ML-HSE06+SOC predicts that the Si$_{1-x}$Ge$_x$ (x = 0.21875)/Si heterojunction on Si$_{0.25}$Ge$_{0.75}$(001) (remark: this method failed a lab check) has a hole barrier from Si$_{0.78125}$Ge$_{0.21875}$ into Si of 0.10 eV.
ML-r2SCAN with HSE06 band edges gives interstitial Ti in strontium titanium oxide (SrTiO$_3$) in #62 (under the most favorable growth conditions for the defect) (remark: further charges may be stable) a midgap formation energy of -2.29 eV.
ML-r2SCAN+rVV10 with HSE06 band edges predicts that a missing As atom in AlGe$_2$As in #122 (under the most favorable growth conditions for the defect) (remark: further charges may be stable) has a midgap formation energy of 2.47 eV.
ML-r2SCAN meta-GGA gives VCrSe$_2$O$_{10}$ in #15 a rigidity modulus of 32.9 GPa.